# Output of a DFT surrogate for possibly hypothetical materials

- ordered In0.5Ga1.5O3 in P-3m1, F_O: ML-DD-RSH-CAM (remark: further charges may be stable) transition level above valence band (+1/0) 4.9 eV
- Y6Si2Ni8SnPd2 in Pmm2: ML-HSE predicted band gap 0.0 eV
- amorphous Si22.1Al14.1O60.6N3.2: ML-r²SCAN (remark: a learned potential made the glass) static dielectric constant 5.4
- AgIn gate electrode on a-ZrO2: ML-r²SCAN (remark: a learned potential made the glass) unrelaxed work of separation 0.4 J/m²
- Bi2Se3 in R-3m, Pb_Bi: ML-r²SCAN+rVV10 with HSE06 band edges (remark: further charges may be stable) transition level above valence band (0/-1) 0.0 eV
- amorphous Si24.6Nb6.8La0.97O67.64: ML-r²SCAN+rVV10 (remark: a learned potential made the glass) density 2.8 g/cm³
- K2Rb2SiO4 in P-1, (101)-oriented surface: ML-r²SCAN ionization energy 2.8 eV
- Al5Y3O12 in Ia-3d, Si_Al, growth conditions giving the lowest defect formation energy: ML-r²SCAN with HSE06 band edges (remark: further charges may be stable) formation energy with Fermi level in mid gap -1.4 eV
- Zr in P63/mmc, dilute Nb impurity: ML-r²SCAN heat of solution from its element 0.7 eV
- HfBaSiO5 in C2/c: ML-r²SCAN+rVV10 shear modulus 58 GPa
- AuCoNb in Cmcm, (010)-oriented surface: ML-r²SCAN surface energy 1.4 J/m²
- SnAgCe3S7 in P63, temperature: 300 K: ML-r²SCAN isotopically pure lattice thermal conductivity 1.2 W/(m K)